Compound	Space group	System	Theory	Remark	Result
Cr12Fe3S20	P-1, No. 2	-	ML-r2SCAN meta-GGA	-	plasma frequency 0.73 eV
film of Sn (100) on Y-terminated YB2 (0001)	-	-	ML-r2SCAN+rVV10	this method failed a lab check	work of separation 2.40 J/m²
Ca3Si2	P4/mbm, No. 127	migration of the calcium vacancy, path: the easiest	ML-r2SCAN on a learned potential's paths	-	migration barrier 0.56 eV
Cd6Nd2Ce2C4O19	P-1, No. 2	-	ML-r2SCAN and HSE06	-	static dielectric constant 15.7
melt-quenched amorphous Sb8Te37Se55 (at.%)	-	-	ML-r2SCAN+rVV10	a learned potential made the glass	formation energy 0.06 eV/atom
BaLiCsBr4	P2_1/m, No. 11	-	ML-HSE06 hybrid DFT	-	predicted band gap 5.41 eV
(011)-oriented lead selenohypodiphosphate surface	P2_1/c, No. 14	-	ML-r2SCAN+rVV10	-	ionization potential 5.74 eV
(10-1)-oriented Co3TiB4 surface	Pm, No. 6	-	ML-r2SCAN meta-GGA	-	adsorption energy of O by r2SCAN -1.60 eV
junction between β-AlGaO3 and β-(AlxGa1−x)2O3 (x = 0.375), strained to β-Al0.5In0.5GaO3 (−201)	-	-	an ML model of a dielectric-dependent hybrid with spin–orbit coupling	this method failed a lab check	electron barrier from the first layer into the second -0.23 eV
La2Sc3H3PdSe9	P-1, No. 2	-	ML-HSE06 hybrid DFT	-	predicted band gap 1.57 eV
a-ZrO2 with a largely disordered SnSr metal gate	-	-	ML-r2SCAN meta-GGA	a learned potential made the glass	unrelaxed work of separation 2.39 J/m²
RaNiSi	P213	(201) surface	ML-GGA-PBEsol	-	surface energy 0.94 J/m2
melt-quenched amorphous (SiO2)0.693(B2O3)0.209(Li2O)0.098	-	-	ML-r2SCAN meta-GGA	a learned potential made the glass	static dielectric constant 4.36
CuGa2/InGaP2 (110) interface	-	-	ML-r2SCAN with HSE06 band edges	this method failed a lab check	electron barrier 0.96 eV
cubic HfO2 (111) on top of cubic SnS (111)	-	-	ML-r2SCAN+rVV10 with HSE06 band edges	-	valence offset (film less substrate) -4.07 eV
GaHgON	Pmn2_1, No. 31	temperature: 300	ML-r2SCAN meta-GGA	-	mean lattice thermal conductivity with one isotope of each element at 300 K by the Boltzmann equation in r2SCAN 6.5 W/(m K)
Pt2FeGe	Fmmm	(111) surface	an ML model of the study of adsorption in HSE06 (starting from r2SCAN's structures)	-	adsorption energy of H2O by HSE06 -0.46 eV
amorphous S43Ta57	-	-	ML-r2SCAN with HSE06's shift	a learned potential made the glass; this method failed a lab check	predicted Tauc gap 2.78 eV
(151)-oriented Sn3HfO8 surface	Cmmm, No. 65	from the bulk band edges	ML-r2SCAN meta-GGA	-	ionization potential 7.93 eV
Sn2HgMgAs4	I-4, No. 82	La(Hg)	ML-r2SCAN+rVV10 with HSE06 band edges	further charges may be stable	transition level above valence band (+1/0) 0.42 eV
LaRh2/CdTe (001) interface	-	-	ML-r2SCAN meta-GGA	-	interface energy -0.17 J/m²
WHf2C2	C2/c, No. 15	-	ML-r2SCAN meta-GGA	-	plasma frequency 3.54 eV
(20-21)-oriented Ni6FeSb surface	P-6m2, No. 187	-	ML-r2SCAN+rVV10	-	surface energy 2.05 J/m2
EuK2IO6	P-42c, No. 112	-	ML-HSE06 hybrid DFT	-	electronic permittivity 3.28